Properties predicted by machine learning for real and hypothetical materials (not first-principles results):

AlBi2Se2FCl4 (0 0 1) (space group P-1) (from the bulk band edges) was studied in ML-r²SCAN+rVV10, where its valence band maximum below the vacuum level equals 6.66 eV.
Within ML-r²SCAN with HSE06 band edges, the Tl interstitial (Tl_i) in ordered In1.5Al0.5O3 (space group R-3) (in the growth that favours it most) (remark: further charges may be stable) is found to have a midgap formation energy of 3.03 eV.
Within ML-r²SCAN+rVV10 with HSE06 band edges, the tetragonal Sn (101)/trigonal MgI2 (0001) interface, coincidence cell 2 (remark: this method failed a lab check) is found to have a φ_Bn of 1.47 eV.
Ba3Tl2O6 (1 0 0) (space group I4/mmm) was studied in ML-DFT-r2SCAN, where its γ_surf equals 0.62 J m-2.
A dilute solid solution of zirconium in bismuth (Bi) (space group Fm-3m) was studied in ML-DFT-r2SCAN, where its dissolution energy from the elemental solute equals 0.17 eV.
Within ML-r²SCAN+rVV10, monolayer α-In2Se3 (tetrahedral In down) on Ru(10-11) is found to have a work of adhesion W_adh for rigid separation of 4.20 J m-2.
Within ML-r²SCAN+rVV10 with HSE06 band edges, the TiAl (101)/β-silicon nitride-structured Si3N4 (0001) interface is found to have a φ_Bn of 3.47 eV.
orthorhombic CoAsS (010) on a bixbyite Lu2O3 (100) substrate was studied in ML-r²SCAN+rVV10 (remark: this method failed a lab check), where its work of separation W_sep equals 1.12 J m-2.
Co2Pt3Cu (space group P4/mmm) was studied in ML-DFT-r2SCAN, where its incompressibility equals 224 GPa.
GeNb (space group P4_2/mmc) was studied in ML-DFT-r2SCAN, where its shear modulus equals 67 GPa.
Within ML-r²SCAN with HSE06 band edges, a Se antisite on the F site (SeF) in AuBaSeF (space group Cmme) (in the growth that favours it most) (remark: further charges may be stable) is found to have a midgap formation energy of 1.52 eV.
Cr7Sr8TeO32 (1 1 1) (space group P1) was studied in ML-r²SCAN+U, where its valence band maximum below the vacuum level equals 7.00 eV.
Within ML-r²SCAN and r²SCAN+rVV10, InGaZnTeS3 (space group P1) is found to have a high-frequency dielectric constant ε_∞ of 6.34.
Within an ML model of a dielectric-dependent hybrid with spin–orbit coupling, the NaNbO3/BiScO3 heterojunction, coherently strained to (001)-oriented GdScO3 (remark: this method failed a lab check) is found to have a ΔE_v (NaNbO3 relative to BiScO3) of -0.74 eV.
Within ML-r²SCAN+rVV10 with HSE06 band edges, cubic NaCl (100)/orthorhombic MoO3 (100) is found to have a ΔE_v (NaCl relative to MoO3) of 1.94 eV.
Within ML-DFT-r2SCAN, BeMg4Y24Si3B8 (space group P-42m) is found to have a shear modulus of 40.8 GPa.